Machine-learning estimates, not calculations

With ML-estimated r²SCAN+rVV10, we obtain for IrO2(110) grown on PdHg(110) a work of separation of 1.57 J m-2.
With ML-estimated r²SCAN+rVV10, we obtain for hexagonal Co(10-10) grown on Ca3SnO(100) (remark: this method failed a lab check: work of separation) a work of separation of 1.4 J m-2.
With ML-estimated r²SCAN+rVV10, we obtain for AgGaS2(101) grown on NbRuSb(110) a work of separation of 1.71 J m-2.
With ML-estimated r²SCAN+rVV10, we obtain for W2C(101) grown on DyCl3(010) (remark: this method failed a lab check: work of separation) a work of separation of 1.08 J m-2.
Calculations on Ti2N(110) grown on Pd3P2S8(0001) with ML-estimated r²SCAN+rVV10 (remark: this method failed a lab check: work of separation) yield a work of separation of 4.01 J m-2.
With ML-estimated r²SCAN+rVV10, we obtain for InTaO4(010) grown on ferroelectric orthorhombic HfO2(100) a work of separation of 2.8 J m-2.
Calculations on Mg2Si(110) grown on CoF2(100) with ML-estimated r²SCAN+rVV10 yield a work of separation of 1.68 J m-2.
With ML-estimated r²SCAN+rVV10, we obtain for Cu6Sn5(100) grown on LiTa3O8(110) (remark: this method failed a lab check: work of separation) a work of separation of 0.7 J m-2.
With ML-estimated r²SCAN+rVV10, we obtain for P4/mbm Mo3B2(100) on I-4 ZnGa2Te4(100) (remark: this method failed a lab check: work of separation) a work of separation of 1.87 J m-2.
With ML-estimated r²SCAN+rVV10, we obtain for tetragonal MoO2(101) grown on Ta2B(101) a work of separation of 4.02 J m-2.
With ML-estimated r²SCAN+rVV10, we obtain for a film of Rh(001) on TiAl-terminated Ti3AlN(001) (antiperovskite type) (remark: this method has passed no lab check, and failed one on pairs that react) a work of separation of 5.13 J m-2.
Calculations on CuGaS2(101) grown on Ag2GeS3(100) with ML-estimated r²SCAN+rVV10 yield a work of separation of 0.57 J m-2.
With ML-estimated r²SCAN+rVV10, we obtain for Ti3AlC2(0001) grown on HfB12(111) a work of separation of 8.4 J m-2.
With ML-estimated r²SCAN+rVV10, we obtain for TiSi(210) grown on V2MoO8(010) (remark: this method failed a lab check: work of separation) a work of separation of 2.07 J m-2.
With ML-estimated r²SCAN+rVV10, we obtain for Co2MnGe(100) grown on TiAlN2(001) [rock salt (100)] a work of separation of 4.77 J m-2.
Calculations on P42/nmc HfO2(101) on Pa-3 ZnSe2(110) with ML-estimated r²SCAN+rVV10 yield a work of separation of 0.68 J m-2.
Calculations on Ti2GaN(0001) grown on Mo2N(100) with ML-estimated r²SCAN+rVV10 yield a work of separation of 4.73 J m-2.
Calculations on ZrTe3(001) grown on SiS2(010) with ML-estimated r²SCAN+rVV10 (remark: this method failed a lab check: work of separation) yield a work of separation of 0.2 J m-2.
Calculations on Ag2O(100) grown on AgYTe2(100) with ML-estimated r²SCAN+rVV10 yield a work of separation of 1.93 J m-2.
With ML-estimated r²SCAN+rVV10, we obtain for Fm-3m Pt(100) on P21/c MoO2(100) a work of separation of 2.09 J m-2.
With ML-estimated r²SCAN+rVV10, we obtain for Hf5Al3N(10-11) grown on β-MoTe2(001) a work of separation of 1.43 J m-2.
With ML-estimated r²SCAN+rVV10, we obtain for K2UO4(001) grown on TbN(100) a work of separation of 0.6 J m-2.
With ML-estimated r²SCAN+rVV10, we obtain for a film of Sr(111) on LiF(110) (rock salt type) (remark: this method failed a lab check: a work of adhesion's change between two substrates) a work of separation of 0.52 J m-2.
Calculations on Pnma Co2Si(100) on R3m GeTe(11-20) with ML-estimated r²SCAN+rVV10 (remark: this method failed a lab check: work of separation) yield a work of separation of 2.87 J m-2.
Calculations on Zr(10-10) grown on PtGe2(010) with ML-estimated r²SCAN+rVV10 yield a work of separation of 3.35 J m-2.
With ML-estimated r²SCAN+rVV10, we obtain for LiO(11-20) grown on Sr3P2O8(01-12) a work of separation of 1.4 J m-2.
With ML-estimated r²SCAN+rVV10, we obtain for Ta2C(0001) grown on NdOBr(001) (remark: this method failed a lab check: work of separation) a work of separation of 0.66 J m-2.
With ML-estimated r²SCAN+rVV10, we obtain for P63/mmc Cr2AlC(10-10) on Fm-3m Co(100) a work of separation of 2.87 J m-2.
Calculations on Fm-3m ScSb(100) on Fm-3m InTe(100) with ML-estimated r²SCAN+rVV10 yield a work of separation of 0.56 J m-2.
With ML-estimated r²SCAN+rVV10, we obtain for V2MoO8(010) grown on hexagonal ZnS(10-10) a work of separation of 0.98 J m-2.
Calculations on Pm-3m TiIr3(111) on Im-3m Nb(110) with ML-estimated r²SCAN+rVV10 yield a work of separation of 5.39 J m-2.
With ML-estimated r²SCAN+rVV10, we obtain for Pm-3m Cu3Au(100) on P-4m2 AlInAs2(001) [zincblende (100)] (remark: this method failed a lab check: work of separation) a work of separation of 1.78 J m-2.